ML-r²SCAN predicts that the (102) surface of Co2Al (P4/mmm) has a surface energy per unit area of 2.32 J m⁻². ML-r²SCAN+rVV10 with HSE06 band edges predicts that Fdd2 Sr3P4(110) on Pnma YScO3(001) has a valence band discontinuity ΔE_v (positive if higher in the film) of 2.58 eV. ML-HSE06 + SOC gives the junction between In0.375Ga0.625As0.3125P0.6875 and Ga0.375Al0.625As grown on GaAs(001) (remark: this method failed a lab check) a conduction band discontinuity ΔE_c (positive if higher in the second layer) of 0.26 eV. ML-r²SCAN gives calcium fluorobromide (R-3m) (temp. 300 K) a lattice thermal conductivity without isotope scattering of 3.3 W/(m K). ML-r²SCAN+rVV10 with HSE06 band edges predicts that Fm-3m NaCl(100) on Pna21 MgGeN2(010) has a valence band discontinuity ΔE_v (positive if higher in the film) of -2.08 eV. ML-r²SCAN predicts that PrAu3Mg7 (R-3c) has a room-temperature resistivity of 25.9 μΩ·cm. ML-r²SCAN gives Ca5Au2Ga2 (Cmce) a ħω_p of 2.58 eV. ML-r²SCAN0 predicts that Ba2CePaO6 (P213) has a static dielectric constant κ of 21.8.